Machine-learning estimates, not calculations

{"formula": "bixbyite indium sesquioxide", "case": "C–Cu complex (C_O–Cuᵢ)", "xc": "ML-estimated HSE06 hybrid DFT", "binding energy (positive if they attract) (C_O(+4) + Cu_i(+1) → C_O–Cu_i(+5)) [eV]": -1.1}
{"formula": "aluminium nitride", "case": "Ga–Sn complex (GaAl–SnAl)", "xc": "ML-HSE06 hybrid DFT", "remark": "shallow levels aren't counted", "transition level above valence band (+1/-1) [eV]": 4.49}
{"formula": "monoclinic zirconium oxide", "sg": "#14", "case": "As–Sc complex (AsZr–ScZr)", "xc": "ML-predicted HSE06 hybrid DFT", "binding energy (positive if they attract) (As_Zr(-3) + Sc_Zr(-1) → As_Zr–Sc_Zr(-4)) [eV]": -0.35}
{"formula": "corundum aluminium oxide", "case": "V_O-mediated Te_O diffusion, q = -2", "xc": "ML-predicted r2SCAN meta-GGA", "migration barrier [eV]": 5.42}
{"formula": "α-tin(II) oxide", "case": "As–Cu complex (As_Sn–Cuᵢ)", "xc": "ML-estimated HSE06 hybrid DFT", "binding energy (positive if they attract) (between neutral defects) [eV]": 0.83}
{"formula": "tetragonal rutile tin(IV) oxide", "case": "Ge–C complex (Ge_Sn–Cᵢ)", "xc": "surrogate HSE06 hybrid DFT", "binding energy (positive if they attract) (Ge_Sn(0) + C_i(0) → Ge_Sn–C_i(0)) [eV]": 0.77}
{"formula": "ZnSe", "sg": "F-43m", "case": "Ta migration by the interstitial mechanism, zinc-blende, charge +1", "xc": "ML-estimated r2SCAN meta-GGA", "migration barrier [eV]": 1.1}
{"formula": "m-hafnium dioxide", "case": "C–Be complex (C_O–Beᵢ)", "xc": "ML-estimated HSE06 hybrid DFT", "binding energy (positive if they attract) (C_O(+6) + Be_i(+2) → C_O–Be_i(+8)) [eV]": -2.15}
{"formula": "elemental silicon", "case": "Ag–Ga complex (AgSi–GaSi)", "xc": "ML-HSE06 hybrid DFT", "binding energy (positive if they attract) (between neutral defects) [eV]": 1.33}
{"formula": "ordered Hf₀.₅Zr₀.₅O₂", "sg": "#7", "case": "Al–Sr complex (AlZr–SrHf), alloy in an ordered configuration", "xc": "surrogate HSE06 hybrid DFT", "binding energy (positive if they attract) (Al_Zr(0) + Sr_Hf(+1) → Al_Zr–Sr_Hf(+1)) [eV]": 1.39}
{"formula": "MgO", "sg": "Fm-3m", "case": "interstitial C next to interstitial H", "xc": "ML-estimated HSE06 hybrid DFT", "remark": "shallow levels aren't counted", "transition level above valence band (-1/-3) [eV]": 6.29}
{"formula": "4H-carborundum", "case": "Cr–F complex (Cr_Si–Fᵢ)", "xc": "ML-estimated HSE06 hybrid DFT", "binding energy (positive if they attract) (Cr_Si(0) + F_i(+1) → Cr_Si–F_i(+1)) [eV]": 1.09}
{"formula": "Cu2O", "sg": "Pn-3m", "case": "Al on Cu's site next to C on Cu's site", "xc": "ML-predicted HSE06 hybrid DFT", "binding energy (positive if they attract) (Al_Cu(0) + C_Cu(0) → Al_Cu–C_Cu(0)) [eV]": 0.72}
{"formula": "zinc oxide (ZnO)", "case": "diffusion of zinc-site boron via zinc vacancies, 1- charge state", "xc": "ML-estimated HSE06 hybrid DFT", "migration barrier [eV]": 2.08}
{"formula": "h-BN", "sg": "P63/mmc", "case": "Al on B's site next to As on N's site", "xc": "surrogate HSE06 hybrid DFT", "remark": "shallow levels aren't counted", "transition level below conduction band (+2/+1) [eV]": 4.69}
{"formula": "germanium", "case": "C–Fe complex (Cᵢ–Feᵢ)", "xc": "surrogate HSE06 hybrid DFT", "remark": "shallow levels aren't counted", "transition level above valence band (+1/0) [eV]": 0.18}